Compound, Space group, System, Functional, Remark, Result
Sr2Zn6Ga3CuNi, P-1, -, ML-DFT (r2SCAN), -, plasma frequency 4.34 eV
La(HF2)3, Im-3, (110) surface, ML-r2SCAN+rVV10, -, surface energy 0.39 J/m²
(10-1) RbNaY2O4 surface, Cc, -, ML-r2SCAN+rVV10, -, ionization potential 4.06 eV
bcc vanadium metal, -, Cu as a dilute alloying solute, ML-DFT (r2SCAN), -, heat of solution from its element 0.25 eV
SrCaGe4As4, P21, As vacancy, ML-r2SCAN with HSE06 band edges, further charges may be stable, transition level above valence band (+1/0) 0.21 eV
NbCo/a-HfO2, -, -, ML-DFT (r2SCAN), a learned potential made the glass, unrelaxed work of separation 2.95 J/m²
amorphous SiO2/HfO2 stack with an oxide layer whose cations are 75% lead and 25% yttrium, -, -, ML-DFT (r2SCAN), a learned potential made the glass; this method failed a lab check; the HfO2 is largely crystalline, threshold shift -0.797 V
(112) Fe4Zr3O12 surface, P-1, -, ML-DFT (r2SCAN), -, ionization potential 6.17 eV
TiNiRhSn, F-43m, -, ML-DFT (r2SCAN), -, shear modulus 37.1 GPa
Cu4MoO5, P1, -, ML-DFT (r2SCAN), -, mean electron mass 1.97 electron masses
Ba0.5Sr0.5ZrO3/YLuO3 on SrSnO3(001), -, -, an ML model of a dielectric-dependent hybrid + SOC, this method failed a lab check, electron barrier from the first layer into the second 1.75 eV
AgTe, P-3m1, "neutral Te vacancy, Te-rich", ML-hybrid DFT (HSE06), -, defect formation energy 0.94 eV
SbPdSe2, R3m, -, ML-r2SCAN+rVV10, -, predicted band gap 0.00 eV
film of W(110) on Ga2O3(11−20) (corundum type), -, -, ML-r2SCAN+rVV10 with HSE06 band edges, -, electron barrier 0.45 eV
Mg(0001) on NaTaO3(120) (orthorhombic perovskite structure), -, -, ML-r2SCAN+rVV10, this method failed a lab check, work of separation 0.75 J/m²
"P-B-Se glass (15 at.% B and 12 at.% Se, balance P)", -, -, ML-r2SCAN+rVV10, a learned potential made the glass, Young's modulus 41.2 GPa
Gd8Sn3O8, C2/m, -, ML-DFT (PBEsol), -, resistivity at 300 K 52 μΩ cm
Pt3Re on amorphous ZrO2, -, -, ML-DFT (r2SCAN), a learned potential made the glass; this method failed a lab check, effective work function 4.83 eV
Cu, Fm-3m, dilute Ag solute, ML-DFT (r2SCAN), -, heat of solution from its element 0.61 eV
NaSbTeO6, P1, -, ML-hybrid DFT (HSE06), -, predicted band gap 3.97 eV
Ta2VRh, P4/mmm, (210) surface, ML-DFT (r2SCAN), -, surface energy 2.80 J/m²
Zn3TlInSe6, R3, "V(Se) center, at the defect's most favorable μ limit", ML-r2SCAN with HSE06 band edges, further charges may be stable, formation energy with Fermi level in mid gap 1.42 eV
K3Na3MgBr8, C2, -, ML-r2SCAN+rVV10, -, energy of formation -1.83 eV per atom
H solute in Cu at 700 K, -, -, ML-DFT (r2SCAN), -, free energy of segregation to grain boundaries -0.20 eV